Estimates for ideal, clean interfaces

NbAs2(001) on top of YCu5(11-21) was studied in ML-predicted r²SCAN+rVV10, where its ideal work of separation (W_sep) equals 2.87 J/m2. Within ML-predicted r²SCAN+rVV10, the HfO2(−111) (baddeleyite structure)–CuAu(101) interface (remark: this method failed a lab check: a work of adhesion's change between two substrates) is found to have a separation work of 0.86 J/m2. Within ML-predicted r²SCAN+rVV10, HfB2(10-11) on top of Hf2Si(001) is found to have an ideal work of separation (W_sep) of 4.69 J/m2. Cmce Bi2TeO6(110) on P21/c La2Si2O7(001) was studied in ML-predicted r²SCAN+rVV10, where its ideal work of separation (W_sep) equals 1.83 J/m2. Within ML-predicted r²SCAN+rVV10, Pm-3m CsCl(100) on Fd-3m ZnAl2O4(100) is found to have an ideal work of separation (W_sep) of 1.24 J/m2. Within ML-predicted r²SCAN+rVV10, Ibam Na3AgO2(001) on F-43m ZnS(100) is found to have an ideal work of separation (W_sep) of 1.1 J/m2. Within ML-predicted r²SCAN+rVV10, Sc5Ge3(10-10) on top of Mo5Ge3(110) is found to have an ideal work of separation (W_sep) of 3.23 J/m2. Within ML-predicted r²SCAN+rVV10, Nb(110) on top of Ca3GeO(011) (remark: this method failed a lab check: work of separation) is found to have an ideal work of separation (W_sep) of 2.34 J/m2.